Estimated by a model fitted to DFT

the aluminum phosphate (10-10)/lead(II) oxide (100) interface was studied in ML-r2SCAN+rVV10, where its work of separation equals 0.3 J/m².

Within ML-r2SCAN+rVV10, the MgBe₂N₂(0001)/indium(I) iodide (010) interface is found to have a work of separation of 0.3 J/m².

the YZn(100)/titanium monosilicide (210) interface was studied in ML-r2SCAN+rVV10, where its work of separation equals 2.6 J/m².

Within ML-r2SCAN+rVV10, the zirconium ditelluride (0001)/cesium lead chloride (100) interface (remark: this method failed a lab check: work of separation) is found to have a work of separation of 0.2 J/m².